A fitted model's guesses for known or invented materials (not calculations)

With ML-r²SCAN+rVV10, we obtain for trigonal SrMg2Sb2(0001) on hexagonal AuSn(10-10) (remark: this method failed a lab check) a work of separation of 0.98 J/m².
With ML-r²SCAN+rVV10, we obtain for cubic TbZn(110) on tetragonal Ca4P2O(001) (remark: this method failed a lab check) a work of separation of 1.08 J/m².
Calculations on hexagonal YSi2(10-10) on orthorhombic MgB7(010), lattice match 4 with ML-r²SCAN+rVV10 (remark: this method failed a lab check) yield a work of separation of 2.28 J/m².
With ML-r²SCAN+rVV10, we obtain for trigonal MgBr2(0001) on cubic Cu3NbSe4(110) (remark: this method failed a lab check) a work of separation of 0.25 J/m².
Calculations on tetragonal CuGaSe2(101) on orthorhombic GeSe(001) with ML-r²SCAN+rVV10 (remark: this method failed a lab check) yield a work of separation of 0.41 J/m².
Calculations on R-3m RbHoO2(0001) on I4/mmm Ba2ZrS4(001) with ML-r²SCAN+rVV10 (remark: this method failed a lab check) yield a work of separation of 0.23 J/m².
With ML-r²SCAN+rVV10, we obtain for monoclinic Nb2O5(100) on tetragonal TlInSe2(110) (remark: this method failed a lab check) a work of separation of 0.32 J/m².
Calculations on cubic SrPd2(100) on rhombohedral Ba3Nb2O8(01-12) with ML-r²SCAN+rVV10 (remark: this method failed a lab check) yield a work of separation of 1.00 J/m².
Calculations on cubic ScPt3(100) on orthorhombic Ir3Si4(100) with ML-r²SCAN+rVV10 (remark: this method failed a lab check) yield a work of separation of 4.31 J/m².
Calculations on hexagonal Ta4AlC3(0001) on monoclinic BiSe2(10-1) with ML-r²SCAN+rVV10 (remark: this method failed a lab check) yield a work of separation of 3.31 J/m².
With ML-r²SCAN+rVV10, we obtain for tetragonal ZrO2(100) on tetragonal MnPt(110) (remark: this method failed a lab check) a work of separation of 1.86 J/m².
With ML-r²SCAN+rVV10, we obtain for P42/nmc Zn3P2(001) on Pnma LaGaO3(001), fit 2 (remark: this method failed a lab check) a work of separation of 1.00 J/m².
With ML-r²SCAN+rVV10, we obtain for cubic LaPb3(100) on monoclinic HfZrO4(10-2) [ferroelectric hafnia (210)] (remark: this method failed a lab check) a work of separation of 1.36 J/m².
Calculations on tetragonal InGaP2(001) [zincblende (100)] on tetragonal BaO2(001) with ML-r²SCAN+rVV10 (remark: this method failed a lab check) yield a work of separation of 0.73 J/m².
With ML-r²SCAN+rVV10, we obtain for Fd-3m LaPt2(111) on R-3m BaGeF6(11-20) (remark: this method failed a lab check) a work of separation of 1.33 J/m².
With ML-r²SCAN+rVV10, we obtain for orthorhombic Cd2GeAs4(001) on rhombohedral NaTlO2(10-14) (remark: this method failed a lab check) a work of separation of 0.62 J/m².
Calculations on Fddd TiSi2(111) on P4/mbm KAlF4(001) with ML-r²SCAN+rVV10 (remark: this method failed a lab check) yield a work of separation of 0.18 J/m².
Calculations on hexagonal MoS2(0001) on Cu2MoS4(001) (I-42m) with ML-r²SCAN+rVV10 (remark: this method failed a lab check) yield a work of separation of 0.29 J/m².
With ML-r²SCAN+rVV10, we obtain for cubic NaF(100) on tetragonal TiAl3(001) (remark: this method failed a lab check) a work of separation of 0.63 J/m².
With ML-r²SCAN+rVV10, we obtain for cubic MnSe(100) on hexagonal PrBr3(10-10) (remark: this method failed a lab check) a work of separation of 0.24 J/m².
Calculations on C2/m Pt3Si(11-1) on Pnnm Bi2O2S(011), fit 2 with ML-r²SCAN+rVV10 (remark: this method failed a lab check) yield a work of separation of 1.26 J/m².
Calculations on cubic Al(100) on hexagonal La(0001) with ML-r²SCAN+rVV10 (remark: this method failed a lab check) yield a work of separation of 2.33 J/m².
With ML-r²SCAN+rVV10, we obtain for tetragonal BiOF(001) on W(110) (Pm-3n), lattice match 2 (remark: this method failed a lab check) a work of separation of 1.45 J/m².
With ML-r²SCAN+rVV10, we obtain for tetragonal ZrGeO4(001) on cubic MgSe2(100) (remark: this method failed a lab check) a work of separation of 0.64 J/m².
Calculations on monoclinic ZrTe3(10-1) on cubic Cu(110), lattice match 4 with ML-r²SCAN+rVV10 (remark: this method failed a lab check) yield a work of separation of 1.46 J/m².
Calculations on cubic Cs2GeF6(111) on rhombohedral Bi2Se3(0001) with ML-r²SCAN+rVV10 (remark: this method failed a lab check) yield a work of separation of 0.18 J/m².
With ML-r²SCAN+rVV10, we obtain for monoclinic Bi2Se3O10(110) on cubic RbBr(100) (remark: this method failed a lab check) a work of separation of 0.26 J/m².
With ML-r²SCAN+rVV10, we obtain for hexagonal NbSe2(0001) on hexagonal ZnO(0001)A (remark: this method failed a lab check) a work of separation of 0.86 J/m².
With ML-r²SCAN+rVV10, we obtain for tetragonal SnO2(100) on tetragonal MoO2(100) (remark: this method failed a lab check) a work of separation of 2.88 J/m².
Calculations on cubic Cu(111) on orthorhombic CrSBr(001) with ML-r²SCAN+rVV10 (remark: this method failed a lab check) yield a work of separation of 0.58 J/m².
Calculations on monoclinic Ir4Si5(001) on cubic PbS(100) with ML-r²SCAN+rVV10 (remark: this method failed a lab check) yield a work of separation of 1.35 J/m².
With ML-r²SCAN+rVV10, we obtain for monoclinic ZnV2O6(10-1) on orthorhombic SrSn(010) (remark: this method failed a lab check) a work of separation of 1.43 J/m².